compound	symmetry	case	method	remark	transition level ε(+/0) measured from the VBM [eV]
calcium sulfide (CaS)	Fm-3m, no. 225	La-on-Ca substitution (La_Ca)	ML-r2SCAN with HSE06 band edges	further charges may be stable	3.4
C6H7WO2S	Pc, no. 7	H vacancy (V_H)	ML-hybrid DFT (HSE06)	further charges may be stable	0.4
platinum(II) sulfide (PtS)	P4_2/m, no. 84	Pr-on-Pt substitution (Pr_Pt)	ML-r2SCAN with HSE06 band edges	further charges may be stable; 4f levels left out	1.2
ordered Hf0.25Zr0.75O2	I-42m, no. 121	Zr self-interstitial (Zr_i)	ML-r2SCAN with HSE06 band edges	further charges may be stable	4.4
CaNiF4	C2/c, no. 15	interstitial H atom (H_i)	ML-r2SCAN with HSE06 band edges	further charges may be stable	3.8
barium chloride fluoride (BaClF)	P4/nmm, no. 129	O-on-F substitution (O_F)	ML-r2SCAN with HSE06 band edges	further charges may be stable	1.7
thorium nitride bromide (ThNBr)	P4/nmm, no. 129	Ce-on-Th substitution (Ce_Th)	ML-hybrid DFT (HSE06)	further charges may be stable	0.2
CuHg2Be2GaTe6	P2_1, no. 4	Fe-on-Cu substitution (Fe_Cu)	ML-hybrid DFT (HSE06)	further charges may be stable	0.8
Bi2TeS5	Cmcm	S on Bi's site	ML-r2SCAN+rVV10 with HSE06 band edges	further charges may be stable	0.6
Zn4V2O9	P2_1, no. 4	Cl-on-O substitution (Cl_O)	ML-hybrid DFT (HSE06)	further charges may be stable	2.5
Ag2W2O7	P-1	Pm on Ag's site	ML-hybrid DFT (HSE06)	further charges may be stable; 4f levels left out	2.6
Li2SnTe2	Pnma, no. 62	Br-on-Te substitution (Br_Te)	ML-r2SCAN+rVV10 with HSE06 band edges	further charges may be stable	1.2